Machine-learning estimates for materials that may not exist (not simulated directly)

formula; space group; method; result
Rb2LiTmCl6; Fm-3m; ML-HSE06 hybrid DFT; ε_∞ 2.73
Na3Si3Bi4SbO18; R3m; ML-r2SCAN meta-GGA; ε_∞ 4.17
Fr7CaHg7AsO14; P-1; ML-r2SCAN meta-GGA; r2SCAN high-frequency relative permittivity 3.61
Lu2MgAu2O5; P3m1; ML-HSEsol; ε_∞ 4.71
Ca2VO4; I-42d; ML-r²SCAN+U+rVV10 and HSE06; ε_∞ 3.22
Y2GeIrO8; P2_1; ML-r²SCAN and HSE06; ε_∞ 5.62
Ba7CaPt2O12; Pc; ML-r2SCAN meta-GGA; ε_∞ 4.55
GdVN3; P1; ML-r2SCAN meta-GGA; r2SCAN high-frequency relative permittivity 10.6